Estimates, from a fitted model

Columns: ML-estimated bandgap [electron-volts]; ML-estimated highest phonon frequency [wavenumbers]
NaInSe0.4Te1.6O6 4.0, 790
SmNaTe2O6 3.7, 750
Sr3NiPt0.95Pb0.05O6 2.3, 630
Zn2GeAs4 0.9, 290
Cu2Mn0.3NdNi2.7O8 0.44, 630
Cr2BaK2O8 2.7, 930
HgSrSe2 1.6, 180
Ge0.9Sn0.1Bi4Te7 0.20, 150
Ge2As3Ir 0.52, 290
AgZnP 0.8, 280
GdAl0.99Ga0.01O3 7.1, 740
Nd3W0.25Mo0.75Cl3O6 3.2, 790
La8Sb2O13.5Se1.5 (I41cd, no. 110) 2.6, 610
Zn0.85Mg0.15Ta2O6 4.2, 890
BaGaClO2 4.8, 760
Y0.25CsTe3C0.75O8 3.6, 1100
AgTb4As3S5 1.2, 320
Hg2In2Se5 1.2, 230
Nd4Te3O4 1.6, 430
Ga0.75La0.25I3O9 4.1, 840
SeBr3 2.3, 270
In2ZnNa2Te5 1.5, 210
RbB15 0.9, 1200
Ca1.9Eu0.1NiWO6 2.8, 840
SmCuTeO 2.2, 420
Sc3Ta3Si2Pb6O22 3.6, 990
PtAgCoSe4 0.52, 250
Ga1.92Al0.08O3 5.0, 780
Ge0.25Si0.75Se2 (P63/mmc, no. 194) 2.1, 500
CuPrLa2S5 1.8, 330
AgAsCu0.9Li0.1Se3 1.0, 320
BaHCl0.5F0.5 4.4, 850